These calculated values have been blurred a little, so none is exact

Formula & Symmetry & System & Theory & Remark & Result \\
\hline
tetragonal SrTiO3 & I4/mcm & Al replacing a Ti atom paired with Nb on the Ti site & approximate HSE06 & sensitive to the host's soft mode; the perfect host can distort, which the reference lacks & stabilization energy of the pair in Al_Ti(-1) + Nb_Ti(+1) → Al_Ti–Nb_Ti(0) 0.03 eV \\
wurtzite GaN & P63mc & substitutional As on the N site immediately neighbouring C on the Ga sublattice & approximate HSE06 & As_N–C_Ga(+1) can rearrange into a lower defect; As_N–C_Ga can rearrange into a lower defect & binding energy of the pair in charge state +1 1.53 eV \\
crystalline InGaZnO4, with Ga and Zn ordered in rows & - & substitutional W on the In site in the first coordination shell of a vacancy left by a missing In atom & approximate HSE06 & W_In(+3) may not be converged & pair binding energy at total charge +2 1.98 eV \\
InP & F-43m & migration of interstitial K, zinc-blende, charge +1 & approximate r2SCAN & - & migration enthalpy (in all three dimensions) 1.6 eV \\
HfZrO4 & Pc & W_Hf substitutional defect paired with substitutional N on the O site at nearest-neighbour distance, an ordered alloy & approximate HSE06 & a level of N_O–W_Hf may be missing & +3/+1 thermodynamic level (from VBM) 1.34 eV \\
4H-SiC & - & As on Si's site next to Cl on C's site & approximate HSE06 & - & binding energy (positive if they attract) (As_Si(+1) + Cl_C(-1) → As_Si–Cl_C(0)) 1.02 eV \\
anatase TiO2 & - & Al_Ti-N_O complex & approximate HSE06 & - & energy lowering upon pairing, Al_Ti(-1) + N_O(-1) → Al_Ti–N_O(-2) -0.3 eV \\
monoclinic ZrO2 & - & one Si atom in place of a host Zr atom with La occupying one Zr site as its nearest neighbour & approximate HSE06 & the host may rearrange around La_Zr–Si_Zr(+1) & ε(+1/0) referenced to the valence band edge 0.77 eV \\
β-Si3N4 & - & complex of C in place of one Si atom and Mg substituting for Si & approximate HSE06 & some electrons of C_Si–Mg_Si(-4) may be the host's own; C_Si–Mg_Si(-4) may not be converged & -2/-4 ionization level above the VBM 5.14 eV \\
α-Al2O3 & R-3c & nearest-neighbor pair of Hf at an Al site and a Ge_Al substitution & approximate HSE06 & - & energy lowering upon pairing, Ge_Al(-1) + Hf_Al(+1) → Ge_Al–Hf_Al(0) 0.89 eV \\
silicon & - & Se on the Si site beside Al in place of one Si atom & approximate HSE06 & - & position of the +1/0 level above the VBM 0.9 eV \\
cubic CdTe & - & P atom occupying a Te site beside Ga replacing a Cd atom & approximate HSE06 & - & pair binding energy for a Fermi level at the conduction band's bottom 0.67 eV \\
BN & - & interstitial Pt atom in the 0 charge state, hexagonal & approximate r2SCAN & - & long-range migration barrier (within the (0 0 1) plane) 0.05 eV \\
ZB GaAs & - & complex of As in place of one Ga atom and Sn replacing a Ga atom & approximate HSE06 & - & complex binding energy with E_F at mid-gap -0.21 eV \\
bixbyite Sc2O3 & - & +1 state of Sb interstitial & approximate r2SCAN & - & diffusion barrier (in all three dimensions) 2.54 eV \\
C & Fd-3m & substitutional B on the C site and the B_C substitutional defect on neighbouring sites & approximate HSE06 & - & pair binding energy (B_C(-1) + B_C(-1) + 2 h⁺ → B_C–B_C(0)) 1.36 eV \\
orthorhombic Si2N2O & - & F replacing an O atom paired with a Si vacancy & approximate HSE06 & the host may rearrange around F_O–v_Si(+1); a lower state of v_Si(+1) may be missing; v_Si can rearrange into a lower defect & binding energy (Fermi level at the valence band's top) 2.18 eV \\
litharge-type SnO & - & Mo_int(+2), unpaired electrons: 2 & approximate HSE06 & The search reached its limit of time before it had tried every likely hop, so a lower path is likelier than usual & migration enthalpy (within the (0 0 1) plane) 1.47 eV \\
fluorite CeO2 & - & Sc_Ce-V_O pair & approximate HSE06 & a lower state of Sc_Ce–v_O(0) may be missing & +1/0 transition level relative to the CBM (downward) 0.66 eV \\
bixbyite Y2O3 & - & nearest-neighbor pair of a Si atom occupying an Y site and Si in place of one Y atom & approximate HSE06 & the host may rearrange around Si_Y–Si_Y(-2) & fixed-charge binding energy for Si_Y(-1) + Si_Y(-1) → Si_Y–Si_Y(-2) 0.65 eV \\
GeO2 & - & Y_Ge bound to a nearest-neighbour Ge vacancy, q = -5, rutile & approximate r2SCAN & The guest and the vacancy have formal charges of one sign, so they may repel, and be kept together only by the definition & long-range migration barrier (within the (1 1 0) plane) 2.84 eV \\
B3 AlAs & - & one O atom in place of a host As atom immediately neighbouring O at a site normally held by As & approximate HSE06 & the host may rearrange around O_As–O_As(0) & binding energy evaluated at mid-gap 0.98 eV \\
ferroelectric orthorhombic HfO2 & - & Al on Hf's site next to Mg on Hf's site & approximate HSE06 & the host may rearrange around Al_Hf–Mg_Hf(0); the host may rearrange around Al_Hf–Mg_Hf(-1) & ε(0/-1) above the valence band maximum 1.28 eV \\
2H-WS2 & P63/mmc & nearest-neighbour configuration of a single H interstitial and Re occupying one W site & approximate HSE06 & the donor level of Re_W is probably too deep & binding energy (positive if they attract) (Re_W(0) + H_i(0) → Re_W–H_i(0)) 1.58 eV \\